Estimated by a model fitted to DFT

## ferroelectric orthorhombic HfO2, complex of Cd replacing a Hf atom and Mg on the Hf site
ML-predicted HSE06 results
remark: shallow levels aren't counted
ε(-2/-4) above the valence band maximum: 1.86 eV

## β-Ga2O3 (C2/m), hafnium atom occupying a gallium site next to sodium substituting for gallium
ML-HSE06 results
remark: shallow levels aren't counted
ε(+2/+1) referenced to the valence band edge: 0.28 eV

## θ-Al2O3, nearest-neighbour configuration of the V_Al defect and one Na atom in place of a host Al atom
ML-estimated HSE06 results
remark: shallow levels aren't counted
thermodynamic charge transition level (+1/0) from the valence band: 0.85 eV

## wurtzite gallium nitride, Li at an interstitial site neighboring vanadium at an interstitial site
ML-HSE results
remark: shallow levels aren't counted
transition level above valence band (+1/0): 3.1 eV

## alpha-quartz SiO2, one P atom in place of a host Si atom and one N atom in an interstitial position side by side
surrogate HSE06 results
remark: shallow levels aren't counted
thermodynamic charge transition level (+2/+1) from the valence band: 0.98 eV

## wurtzite AlN, substitutional Ge on the Al sublattice paired with Mo substituting for Al
ML-HSE06 results
remark: shallow levels aren't counted
+4/+3 charge-state transition energy above the VBM: 0.34 eV

## Hf0.5Zr0.5O2 in hafnia's polar orthorhombic form, with Hf and Zr in alternate (001) planes, Mg on Hf's site next to Zr on O's site
estimated HSE06 results
remark: shallow levels aren't counted
location of ε(+2/0) above the valence band edge: 3.68 eV

## 4H-SiC (P6$_3$mc), pair made of a Ge substitutional on C and a vanadium substitutional on Si
ML-estimated hybrid DFT (HSE06) results
remark: shallow levels aren't counted
transition level above valence band (+2/+1): 0.08 eV